# Approximate values from a learned model for real and hypothetical materials

When the point defect Fe_{Ga} in AlAs8Ga7 (F-43m) (in the growth environment that most promotes this defect) is calculated with ML-r²SCAN with HSE06 band edges (remark: further charges may be stable), the formation energy with the Fermi level at midgap is 1.0 eV. When the (0001) surface of HfC3 (P63/mmc) is calculated with ML-DFT-r2SCAN, the ΔE_NH3* (r2SCAN) is -0.7 eV. When the MnNi2Te4(1 3 0) surface (Cmcm) is calculated with ML-DFT-r2SCAN, the F adsorption energy (r2SCAN) is 0.2 eV. When the InP(100)–PdSn4 interface is calculated with ML-r²SCAN with HSE06 band edges (remark: this method failed a lab check), the n-type SBH is 0.4 eV. We ran ML-r²SCAN+rVV10 with HSE06 band edges on I4/mmm Ca4Bi2O(001) on Pna21 CdP2(100) and found that its VBO (Ca4Bi2O relative to CdP2) is 1.1 eV. We ran ML-DFT-r2SCAN on BCrNb (Pnma) and found that its shear modulus μ is 180 GPa. We ran ML-DFT-HSE06 on AlBLa6O18W2 (R3m) and found that its predicted electronic band gap is 4.6 eV. We ran ML-DFT-r2SCAN on CuPt4Zn3 (P4/mmm) and found that its B_0 is 201 GPa. When the point defect N_{Sn} in Ba4N12Sn3Sr8 (P4_12_12) is calculated with ML-DFT-HSE06 (remark: further charges may be stable), the transition level ε(0/+1) measured from the VBM is 1.5 eV. When a W(110)/Sn-ended orthorhombic perovskite-structured CaSnO3(010) stack is calculated with ML-r²SCAN+rVV10 (remark: this method failed a lab check), the separation work is 3.2 J m⁻². We ran ML-r²SCAN+rVV10 on the Li(100)/SiO2(110) [I-42d] interface, coincidence cell 2 (remark: this method failed a lab check) and found that its ideal work of separation (W_sep) is 2.4 J m⁻². When Tb and Co on each other's sites in Tb3CoGaS7 (P63) (charge: 0) is calculated with ML-r²SCAN+rVV10, the defect formation energy E_form of a closely spaced antisite pair is 1.8 eV.